Surrogate-model predictions

formula & theory & work of separation [J m-2] \\
\hline
P-1 HfZrO4(110) [baddeleyite (110)] on Pbcm PbO(100) & ML-predicted r2SCAN+rVV10 & 0.6 \\